Rough figures, taken from calculations and perturbed at random

Compound & Symmetry & Case & Method & Remark & Migration barrier (in all three dimensions) [eV] \\
\hline
3C-SiC & - & Na interstitial migration, +1 charge state & approximate HSE & - & 2.02 \\
zinc-blende GaP & - & Pd interstitial migration, neutral & approximate r²SCAN & - & 0.1 \\
zinc-blende InP & - & Ru interstitial migration, +1 charge state, unpaired electrons: 3 & approximate r²SCAN & The search reached its limit of time before it had tried every likely hop, so a lower path is likelier than usual & 0.76 \\
Y3Al5O12 & Ia-3d & Br migration by the interstitial mechanism, garnet, charge -1 & approximate r²SCAN & In r2SCAN a form with the displaced host atom further from the guest, or the host further rearranged, lies up to 0.9 eV below the lowest compact form & 1.13 \\